Q: What does ML-HSE06 with spin–orbit coupling give for In0.5625Al0.4375As0.9375Sb0.0625/CdS0.4375Se0.5625 on Zn0.375Cd0.625Se(001) (remark: this method failed a lab check)?
A: The electron barrier from the first layer into the second is -0.4 eV.